Estimates, from a fitted model

# ML-estimated direct band gap [electronvolts]; ML-estimated bandgap [electron volts]
PrSiBO5 | 7.16 6.9
Zn0.81Cd0.19Se | 2.39 2.4
ZnAl0.68Ga1.32O4 | 5.53 5.1
Cs2AgBiBr0.42I5.58 (Fm-3m) | 1.92 1.9
NiAl2S4 | 1.82 1.5
La0.73Bi1.27Se3 | 0.93 0.50
Sr6ScB7S18 | 3.02 3.0
Ga0.66Fe1.34O3 | 2.65 2.2
Ca6Si3Mo4O20 | 1.77 1.4
Co2.23Al0.77O4 | 2.52 2.0
C2Cl2H2O2PbS2 | 3.68 3.3
Sc0.84Al1.16O3 | 6.33 6.3
BiMn4DyTbP12 | 0.68 0.15
BiAu3Se3 | 1.06 1.1
Sn8Tl4Ba6Se19S | 1.91 1.7
Te3P2 | 0.82 1.0
CoGe3P3 | 1.04 0.9
Tm4Si2Te7S3 | 1.42 1.2
Li2Nb4O11 (R3c) | 3.90 3.8
MgIn2S3.85Se0.15 (C2/c) | 2.92 2.7
ScSeBr (Pnma) | 2.70 2.4
GaAl4Dy5P10 (F-43m) | 1.64 1.5
Y2Se2O9 | 6.08 5.1
Te0.3GeS0.7 | 0.76 1.0